Estimates, from a fitted model

For each compound: ML-estimated bulk modulus B [GPa]; ML-estimated Debye temperature [K]; ML-estimated thermal conductivity [W/(m K)]; ML-estimated formation energy [eV/atom]
CoSi(OH)₆: 63 559 2.3 -1.53
Fe₁.₃Mg₀.₇SiO₄: 140 595 3.2 -2.56
TiV₂O₇: 58 435 3.9 -2.61
SrCu3Ge (P4/nmm): 70 273 34 -0.26
Zr2Ir0.9Fe0.1 (I4/mcm): 130 214 6.6 -0.65
Sr3Al2Cl3F9: 59 361 1.9 -3.72
Dy5Ga4: 69 250 3.5 -0.66
YbTi₂: 64 230 7.9 -0.02
FeNiB (Fm-3m): 220 554 20 -0.27
Cd₂SnS₄: 49 225 1.4 -0.66
B₁₂Te: 150 944 33 -0.13
Y₀.₀₅Hf₀.₉₅N₀.₉₂₇: 260 442 45 -1.92
Sm₂Ge₂Sn (P4/mbm): 69 246 9 -0.80
Tm₃Au₄Si₄ (Immm): 120 283 17 -0.70
Dy3BPb: 73 260 2.1 -0.56
Tc₂Te₆.₂₅Se₀.₇₅: 42 176 1.5 -0.21
TmMgAuO₄: 140 361 3.3 -2.37
TeClO: 25 196 1.5 -0.89
SrTi2Ir2 (P4/nmm): 100 244 17 -0.61
CaHfO2: 170 466 6.6 -3.02
ZrB11.7Te0.3: 210 860 36 -0.25
CdBi: 35 119 10 0.01
Na₃Sc₇O₁₂ (P1̄): 130 613 4.9 -3.47
Tb2CrP3: 100 358 2.6 -1.28
SrMg(SiO₃)₂: 100 592 4.2 -3.33
Ta0.9Mo2.1Se4: 53 231 2.5 -0.71
Ba₀.₆La₀.₄FeO₂.₈₃₃: 140 443 3.4 -2.59
pyrite-type iridium pernitride: 370 600 100 0.26
zirconium pyroarsenate: 74 432 5.6 -2.16
GdMg₂.₇₈Cd₀.₂₂B₀.₃₅ (Pm3̄m): 50 294 8 -0.18
Be₃Si₆Bi₂O₁₈: 110 508 2.8 -2.75
K₂Ca(HfO₃)₂: 100 414 2.6 -3.26